A fitted model's guesses for known or invented materials (not calculations):

With ML-r2SCAN+U and HSE06, we obtain for BaMgCrF7 (space group P21/c) an electronic part of the relative permittivity (ε<sub>el</sub>) of 2.28.
Calculations on a-HfO<sub>2</sub> with a crystalline MoVN<sub>2</sub> metal gate with ML-DFT (r2SCAN) (remark: a learned potential made the glass; this method failed a lab check) yield a WF_eff of 3.99 eV.
With ML-DFT (r2SCAN), we obtain for Nb in contact with diamond(111) an interfacial energy per unit area (γ<sub>int</sub>) of 2.57 J/m^2.
With ML-r2SCAN and HSE06, we obtain for Ba2Cu3Br3F7 (space group Im-3) a static relative permittivity of 9.4.
Calculations on the (201) surface of EuHfMg (space group Pnma) with ML-DFT (r2SCAN) yield a WF of 3.13 eV.
Calculations on InVO<sub>2</sub>(WO<sub>4</sub>)·3H<sub>2</sub>O (space group P2<sub>1</sub>) with ML-DFT (r2SCAN) yield an estimated electronic band gap of 3.00 eV.
Calculations on the interface of In<sub>x</sub>Ga<sub>1−x</sub>P (x = 0.5) with In<sub>0.75</sub>Al<sub>0.25</sub>As<sub>0.625</sub>P<sub>0.375</sub> on a (001) GaAs substrate with ML-HSE06 + SOC (remark: this method failed a lab check) yield a ΔE<sub>c</sub> (In<sub>0.75</sub>Al<sub>0.25</sub>As<sub>0.625</sub>P<sub>0.375</sub> relative to In<sub>0.5</sub>Ga<sub>0.5</sub>P) of -0.25 eV.
Calculations on P63/mmc Ta2AlC(0001) on Pnma BeAl2O4(101), fit 2 with ML-r2SCAN+rVV10 with HSE06 band edges (remark: this method failed a lab check) yield a Schottky barrier to the conduction band of 3.52 eV.
Calculations on Rh<sub>7</sub>CoSr<sub>24</sub>O<sub>48</sub> (space group P-1) with ML-hybrid DFT (HSE06) yield an estimated electronic band gap of 0.38 eV.
Calculations on CrCoSO<sub>6</sub> (space group P2<sub>1</sub>2<sub>1</sub>2) with ML-hybrid DFT (HSE06) yield an estimated electronic band gap of 4.10 eV.
Calculations on PdY<sub>3</sub>Ge<sub>3</sub>(20-1) (space group C2/m) with ML-DFT (r2SCAN) yield a WF of 2.86 eV.
With ML-r2SCAN+rVV10, we obtain for amorphous Mo60Bi40 oxynitride with 20% N (remark: a learned potential made the glass) an E<sub>form</sub> of -1.82 eV atom⁻¹.